ML estimates

ML-r2SCAN+rVV10 run on C22H24Sr2N10O12Se2 [P-1] finished: minimum phonon thermal conductivity = 0.9 W/mK
ML-r2SCAN run on MnFe16SnSe36 [Iba2] (remark: probably metallic, and in good metals electrons carry most of the heat) finished: minimum phonon thermal conductivity = 0.60 W/mK
ML-r2SCAN+U run on Ti2ScUO6 [P42/mnm] finished: minimum phonon thermal conductivity = 1.4 W/mK
ML-r2SCAN run on La8Re4N5O5 [C2/m] (remark: probably metallic, and in good metals electrons carry most of the heat) finished: minimum phonon thermal conductivity = 0.9 W/mK
ML-r2SCAN run on KPdP [P-62m] (remark: probably metallic, and in good metals electrons carry most of the heat) finished: minimum phonon thermal conductivity = 0.57 W/mK
ML-r2SCAN run on Mg5ZnN4 [Pmmn] finished: minimum phonon thermal conductivity = 1.8 W/mK
ML-r2SCAN run on GdCd2O3 [P-1] finished: minimum phonon thermal conductivity = 0.80 W/mK
ML-r2SCAN+U run on Ag5Cu3F12 [P-62m] (remark: probably metallic, and in good metals electrons carry most of the heat) finished: minimum phonon thermal conductivity = 0.74 W/mK